Estimates, from a fitted model

For each compound: ML-estimated C44 [GPa]; ML-estimated enthalpy of formation from the elements [eV/atom]; ML-estimated temperature of fusion [K]; ML-estimated characteristic Debye temperature [K]
Ru0.95Mn0.05O1.97 | 121 -1.12 1695 565
SrEuB4O8 | 40.7 -3.01 1400 498
Zn0.2Ni0.8F2 | 47.5 -2.32 1393 457
Fe0.06In0.94 | 14.8 -0.01 459 155
Ti10Ge7 (P63/mcm) | 88 -0.74 2130 459
Al2CdF8 | 37.0 -3.46 1146 443
Ni0.96Cu0.04 | 125 -0.01 1652 465
Mn3FePH7O6 | 29.0 -1.32 967 448